# Output of a DFT surrogate for real and hypothetical materials

ML-DFT-r2SCAN predicts that a neutral missing nickel atom in Sn$_{6}$Ni$_{3}$Mg$_{4}$Ba$_{2}$ (I4/mmm) (Ni-rich growth conditions) has a defect formation enthalpy ΔH$_{f}$ of 0.47 eV.